At the ML-HSE06 level, a tin-on-indium substitution (SnIn) in ordered In₀.₂₅Al₀.₇₅P (space group P4̄3m) (remark: further charges may be stable) shows a (+1/0) charge transition level above the VBM of 2.36 eV.

At the ML-r²SCAN level, Rb₂Si₄O₉ (space group P3m1) shows a high-frequency dielectric constant of 2.56.

At the ML-r2SCAN with HSE06's shift level, a-Zr₀.₇₃Si₀.₁₄Sr₀.₁₃O₁.₈₇ (remark: a learned potential made the glass; this method failed a lab check) shows an estimated Tauc optical gap of 5.28 eV.

According to ML-RPBE, YNiBi₂ (100) (space group P4/nmm) has an energy of chlorine adsorption with the revised Perdew–Burke–Ernzerhof (RPBE) functional of -2.03 eV.

According to ML-HSE06, CaCoF5 (space group C2/c) has an estimated Eg of 4.27 eV.

According to ML-r²SCAN, Y4HfTaZn3C3 (space group C2/c) has an unscreened plasma frequency of 2.25 eV.

According to ML-r²SCAN, Ga₂Cu₉Zn₈ (space group R3̄m) has an estimated Eg of 0.00 eV.

According to ML-r²SCAN, BaBe₂WN₄ (space group I4/mmm) has a modulus of elasticity in shear of 64 GPa.

At the ML-r²SCAN level, ZnHfN₂ (space group Pna2₁) shows a high-frequency dielectric constant of 6.15.

At the ML-r²SCAN level, LiSn₃ (011̄5) (space group R3̄m) shows an OOH adsorption energy using the regularized-restored SCAN (r²SCAN) functional of 2.80 eV.

At the ML-r²SCAN level, Y2GeO5 (space group P21/c) shows a static dielectric constant κ of 13.3.

At the ML model of a dielectric-dependent hybrid+SOC level, PbZr0.25Ti0.75O3/Ba0.5Sr0.5Zr0.25Hf0.75O3 on LaGaO3(001) (remark: this method failed a lab check) shows a conduction band offset of Ba₀.₅Sr₀.₅Zr₀.₂₅Hf₀.₇₅O₃ with respect to PbZr₀.₂₅Ti₀.₇₅O₃ of 2.02 eV.